Surrogate-model predictions

| Crystal | Space group | Case | Theory | Remark | Result |
|---|---|---|---|---|---|
| 4H-CSi | - | nearest-neighbor P_C–V_C pair | ML-predicted hybrid DFT (HSE06) | shallow levels aren't counted | (0/+1) donor level below the conduction band 1.08 eV |
| diamond cubic Si | - | nearest-neighbor Sc_Si–Niᵢ pair | ML-hybrid DFT (HSE06) | shallow levels aren't counted | (0/+1) donor level below the conduction band 0.85 eV |
| monoclinic O₂Zr | P2₁/c, #14 | nearest-neighbor F_O–Nᵢ pair | estimated hybrid DFT (HSE06) | shallow levels aren't counted | (0/+2) transition level below the conduction band 2.94 eV |
| fluorite CaF₂ | - | nearest-neighbor Y_Ca–V_Ca pair | surrogate hybrid DFT (HSE06) | shallow levels aren't counted | (-1/0) acceptor level below the conduction band 7.94 eV |
| bixbyite In2O3 | Ia-3 | Al on In's site next to interstitial C | ML-hybrid DFT (HSE06) | shallow levels aren't counted | (+1/+2) double donor level below the conduction band 0.11 eV |
| low quartz (O₂Si) | - | nearest-neighbor P_Si–Naᵢ pair | ML-hybrid DFT (HSE06) | shallow levels aren't counted | (-2/0) transition level below the conduction band 0.28 eV |
| CuAu-type In₀.₅Ga₀.₅As | - | nearest-neighbor N_As–Si_In pair, compositionally ordered alloy | estimated hybrid DFT (HSE06) | shallow levels aren't counted | (-1/+1) transition level below the conduction band 0.04 eV |
| alpha-quartz GeO₂ | P3₁21, #152 | nearest-neighbor Ti_Ge–Y_Ge pair | ML-predicted hybrid DFT (HSE06) | shallow levels aren't counted | (0/+1) donor level below the conduction band 4.15 eV |
| hexagonal La2O3 | P-3m1 | C on La's site next to Y on La's site | ML-predicted hybrid DFT (HSE06) | shallow levels aren't counted | (-3/+1) transition level below the conduction band 1.26 eV |
| theta-Al2O3 | C2/m | Ba on Al's site next to C on Al's site | ML-predicted hybrid DFT (HSE06) | shallow levels aren't counted | (-2/-1) double acceptor level below the conduction band 1.41 eV |
| cuprite (Cu₂O) | - | nearest-neighbor Si_Cu–Nᵢ pair | ML-hybrid DFT (HSE06) | shallow levels aren't counted | (0/+1) donor level below the conduction band 1.73 eV |
| beta-N₄Si₃ | - | nearest-neighbor Be_Si–Mg_Si pair | ML-estimated hybrid DFT (HSE06) | shallow levels aren't counted | (-3/-2) triple acceptor level below the conduction band 3.6 eV |